- C₁₆H₃₂O₄ (P1): ML-hybrid DFT (HSE06) ε∞ 2.29
- amorphous tungsten-silicon-boron (83 at.% W, 5 at.% Si and 12 at.% B): ML-DFT (r2SCAN) (remark: a learned potential made the glass) density 16.65 g/cm^3